Predictions of a model fitted to DFT (not simulated directly).

When a (20-23) slab of Be4 Hf1 O7 Pb1 (P6_3mc) (from the bulk band edges) is calculated with ML-r2SCAN, the IP is 6.28 eV. When a-Ge-Al-Y-O-N (cation ratio Ge:Al:Y = 61:26:13, N/(N+O) = 0.36) is calculated with ML-r2SCAN (remark: a learned potential made the glass), the energy of formation is -1.94 eV per atom. We ran ML-HSE06 on Ca3 Cl2 H1 N3 Zn3 (P-1) and found that its estimated E_gap is 3.23 eV. We ran ML-r²SCAN+rVV10 on K1 O7 Rb2 Re1 Sn1 (P-1) and found that its compression modulus is 43.0 GPa. When Al6 Ta1 Ti1 (P4/mmm) is calculated with ML-r2SCAN, the room-temperature resistivity is 19.2 μΩ cm. We ran ML-r2SCAN on BaP6N12H4 (Fmm2) and found that its estimated E_gap is 5.11 eV. When a (11-1) slab of As2 Ba1 Ga2 (P2_1/c) is calculated with an ML model of the study of adsorption in HSE06 (starting from r²SCAN's structures), the HSE06 ΔE_ads(S) is -0.78 eV. We ran ML-r2SCAN on MnIn2Se2S2 (P-1) and found that its CBM effective mass is 0.259 m₀. We ran ML-HSE06+SOC on an In0.5Al0.3125Ga0.1875As/Ge heterostructure, strained to GaAs (001) (remark: this method failed a lab check) and found that its conduction band offset (Ge relative to In0.5Al0.3125Ga0.1875As) is 0.07 eV. We ran ML-r²SCAN+rVV10 on YSiScSe3 (Pnma) and found that its effective mass of a hole (m*h) is 0.52 m₀. We ran ML-r2SCAN on amorphous Bi60B40 oxynitride with 64% N (remark: a learned potential made the glass) and found that its ε(0) is 22.0. When AlIr3H6 (P1) is calculated with ML-r2SCAN, the shear elastic modulus is 46.8 GPa.